Estimates for ideal, clean interfaces

Crystal, Method, Remark, Interfacial work of separation [J m⁻²]
PdCu3(110) [Pm-3m]/ZrO2(001) [P4_2/nmc], ML-estimated r2SCAN+rVV10, this method failed a lab check: work of separation, 1.28
Nb4AlC3(0001) [P6_3/mmc]/Sc5Si3(0001) [P6_3/mcm], ML-estimated r2SCAN+rVV10, -, 3.97
Pnma BeAl2O4(010) on R-3m B(10-11), ML-estimated r2SCAN+rVV10, -, 1.7
IrSi(011) [Pnma]/PdGe(011) [Pnma], ML-estimated r2SCAN+rVV10, -, 3.08
Zr3Al3C5(0001) [P6_3/mmc]/Ac(111) [Fm-3m], ML-estimated r2SCAN+rVV10, -, 2.25
P-3m1 La2O2Se(0001) on Fm-3m SrF2(111), ML-estimated r2SCAN+rVV10, -, 1.31
Pt(100) [Fm-3m]/LaPb3(110) [Pm-3m], ML-estimated r2SCAN+rVV10, -, 3.42
YB6(110) [Pm-3m]/CaZrO3(001) [Pnma], ML-estimated r2SCAN+rVV10, this method failed a lab check: work of separation, 2.03
C2/m NbSb2(20-1) on Cmc21 Mg2PN3(100), ML-estimated r2SCAN+rVV10, this method failed a lab check: work of separation, 0.72
PdGe(101) [Pnma]/Ta5B6(010) [Cmmm], ML-estimated r2SCAN+rVV10, -, 3.41
Fm-3m Pd(110) on Pnma BaH2(001), ML-estimated r2SCAN+rVV10, this method failed a lab check: work of separation, 2.41
Mg(0001)/monoclinic tungsten trioxide-type WO3(010), ML-estimated r2SCAN+rVV10, this method failed a lab check: a work of adhesion's change between two substrates, 1.92